Estimates for ideal, clean interfaces

With surrogate r2SCAN+rVV10, we obtain for the cubic ZnS (110)/AlNbO4 (20-1) interface a work of separation of 0.4 J/m2. Calculations on the CaI2 (0001)/Li3N (10-10) interface with surrogate r2SCAN+rVV10 yield a work of separation of 0.2 J/m2. With surrogate r2SCAN+rVV10, we obtain for the Rh (100)/Ti5Al2C3 (0001) interface a work of separation of 6.3 J/m2. With surrogate r2SCAN+rVV10, we obtain for P4132 Nb3Al2C(100) on Ibam Ba2ZnSb2(010) (remark: this method failed a lab check: work of separation) a work of separation of 1.7 J/m2. With surrogate r2SCAN+rVV10, we obtain for the Ba2TiO4 (001)/Bi2O2S (110) interface a work of separation of 0.9 J/m2. With surrogate r2SCAN+rVV10, we obtain for Cmce Ga(111) on F-43m ZnTe(110) (remark: this method failed a lab check: work of separation) a work of separation of 0.7 J/m2. With surrogate r2SCAN+rVV10, we obtain for the Zn (0001)/LaAlO3 (11−20) interface (remark: this method failed a lab check: a work of adhesion's change between two substrates) a work of separation of 0.8 J/m2. With surrogate r2SCAN+rVV10, we obtain for P63/mmc Mg(0001) on P6/mmm NbAu2(10-10) a work of separation of 2.7 J/m2. With surrogate r2SCAN+rVV10, we obtain for Pm-3m BaMoO3(110) on Fm-3m K2Te(110) (remark: this method failed a lab check: work of separation) a work of separation of 0.7 J/m2. With surrogate r2SCAN+rVV10, we obtain for the Nb2Se (001)/Pd (111) interface a work of separation of 2.5 J/m2. With surrogate r2SCAN+rVV10, we obtain for the cubic La (110)/Zr2Si (101) interface a work of separation of 2.6 J/m2. Calculations on the Ta (100)/BP (100) interface with surrogate r2SCAN+rVV10 (remark: this method failed a lab check: work of separation) yield a work of separation of 5.5 J/m2. With surrogate r2SCAN+rVV10, we obtain for P63/mmc Hf(0001) on P63/mmc AuSn(0001) a work of separation of 3.4 J/m2. Calculations on the ZrC (100)/BaSnO3 (100) interface with surrogate r2SCAN+rVV10 (remark: this method failed a lab check: work of separation) yield a work of separation of 1.6 J/m2. Calculations on F-43m GaAs(100) on P21/m HfSe3(001) with surrogate r2SCAN+rVV10 yield a work of separation of 0.4 J/m2. Calculations on the ZrGeO4 (001)/BAs (100) interface with surrogate r2SCAN+rVV10 yield a work of separation of 1.2 J/m2. With surrogate r2SCAN+rVV10, we obtain for P-31m Ta2N(10-10) on Fm-3m LaTe(100) a work of separation of 1.9 J/m2. Calculations on the Zr2Si (101)/Pt (111) interface with surrogate r2SCAN+rVV10 yield a work of separation of 5.2 J/m2. Calculations on the V (110)/zinc blende-structured BN (110) interface with surrogate r2SCAN+rVV10 (remark: this method failed its lab check) yield a work of separation of 3.5 J/m2. With surrogate r2SCAN+rVV10, we obtain for the BiOF (001)/CaSb2O6 (10-12) interface a work of separation of 0.8 J/m2. With surrogate r2SCAN+rVV10, we obtain for the In (101)/B2O3 (01−11) interface (remark: this method failed a lab check: a work of adhesion's change between two substrates) a work of separation of 0.2 J/m2. With surrogate r2SCAN+rVV10, we obtain for the ZrGe2 (010)/Hf3Te2 (001) interface a work of separation of 1.4 J/m2. Calculations on the Re (0001)/B-ended TaB2 (0001) interface with surrogate r2SCAN+rVV10 (remark: this method has passed no lab check, and failed one on pairs that react) yield a work of separation of 4.7 J/m2. With surrogate r2SCAN+rVV10, we obtain for the Al (100)/GeS (100) interface (remark: this method failed a lab check: work of separation) a work of separation of 0.6 J/m2. With surrogate r2SCAN+rVV10, we obtain for the Zr2Si (101)/LaNi2 (100) interface a work of separation of 3.1 J/m2. Calculations on Cmcm TiSi2(001) on C2/m HgCdO2(11-1) with surrogate r2SCAN+rVV10 (remark: this method failed a lab check: work of separation) yield a work of separation of 2 J/m2. Calculations on the V3Ge (100)/ScAuSn (100) interface with surrogate r2SCAN+rVV10 (remark: this method failed a lab check: work of separation) yield a work of separation of 2.9 J/m2. Calculations on Cmcm HfGe2(010) on R-3 MgPdF6(01-12) with surrogate r2SCAN+rVV10 (remark: this method failed a lab check: work of separation) yield a work of separation of 4.7 J/m2. Calculations on the ScAl3 (110)/Pb2O3 (10-1) interface with surrogate r2SCAN+rVV10 (remark: this method failed a lab check: work of separation) yield a work of separation of 4.4 J/m2. With surrogate r2SCAN+rVV10, we obtain for the NiF2 (100)/CdUO4 (010) interface a work of separation of 0.8 J/m2. Calculations on the K2PtCl6 (110)/trigonal La2O3 (0001) interface with surrogate r2SCAN+rVV10 yield a work of separation of 0.4 J/m2. With surrogate r2SCAN+rVV10, we obtain for the Hf (0001)/VSi2 (0001) interface (remark: this method has passed no lab check, and failed one on pairs that react) a work of separation of 4.4 J/m2.